Crystal & Symmetry & Functional & Remark & Minimum lattice thermal conductivity [W/(m K)] \\
\hline
Au7PdGa2Y8 & Pma2 & ML-DFT-r2SCAN & probably metallic, and in good metals electrons carry most of the heat & 0.50 \\
RhNi2P & I-4 & ML-DFT-r2SCAN & probably metallic, and in good metals electrons carry most of the heat & 1.2 \\
Sr2Al2Bi & Cmmm & ML-r2SCAN+rVV10 & probably metallic, and in good metals electrons carry most of the heat & 0.47 \\
Ni4TiTa2As4 & Pm & ML-DFT-r2SCAN & probably metallic, and in good metals electrons carry most of the heat & 1.0 \\
Cu3FeIn4Cr4S16 & Amm2 & ML-DFT-r2SCAN & - & 0.9 \\
Pd4Ni16Sc15Ca5 & Cm & ML-DFT-r2SCAN & probably metallic, and in good metals electrons carry most of the heat & 0.78 \\
Na30H30Gd2Cl2Se16 & P-1 & ML-r2SCAN+rVV10 & - & 0.66 \\
NiLu3Si5 & P-62m & ML-DFT-r2SCAN & probably metallic, and in good metals electrons carry most of the heat & 0.9 \\
Sr3Cd9H8Os6Pt2O40 & C2/c & ML-r2SCAN+U & - & 1.0 \\
La2Ba2Si & Fdd2 & ML-DFT-r2SCAN & probably metallic, and in good metals electrons carry most of the heat & 0.25 \\
Mn3Sn2Ge & P6/mmm & ML-DFT-r2SCAN & probably metallic, and in good metals electrons carry most of the heat & 0.81 \\
CdMg4O5 & I4/m & ML-DFT-r2SCAN & - & 2.1 \\
Al3CuNb3Ge2 & P-62m & ML-DFT-r2SCAN & probably metallic, and in good metals electrons carry most of the heat & 1.1 \\
Ca2SiO4 & P212121 & ML-DFT-r2SCAN & - & 1.5 \\
VGaBaO4 & I4mm & ML-r2SCAN+U & - & 1.2 \\
Cu6V6Ho & P6/mmm & ML-DFT-r2SCAN & probably metallic, and in good metals electrons carry most of the heat & 1.0 \\
Zn5As3O2 & R-3m & ML-DFT-r2SCAN & probably metallic, and in good metals electrons carry most of the heat & 0.72 \\
CaSr3Se4 & Pm-3m & ML-r2SCAN+rVV10 & - & 0.58 \\
La2Pt3AgSi4 & P-4m2 & ML-DFT-r2SCAN & probably metallic, and in good metals electrons carry most of the heat & 0.79 \\
V3FeCu2O8 & R-3m & ML-r2SCAN+U & - & 1.6 \\
BiAgCu4SbO7 & P3m1 & ML-DFT-r2SCAN & probably metallic, and in good metals electrons carry most of the heat & 0.78 \\
AgLaBaSe3 & Cmcm & ML-r2SCAN+rVV10 & - & 0.42 \\
Ta3TiTb4N8 & R-3m & ML-DFT-r2SCAN & probably metallic, and in good metals electrons carry most of the heat & 1.4 \\
Ca2SrP2 & P-3m1 & ML-r2SCAN+rVV10 & - & 0.70 \\